compound & method & remark & Young's modulus [GPa] \\
\hline
a-S$_{56}$Se$_{27}$Ge$_{17}$ & ML-r2SCAN+rVV10 & a learned potential made the glass & 11.4 \\
amorphous Ni73La17B10 oxide & ML-r2SCAN+rVV10 & a learned potential made the glass & 86 \\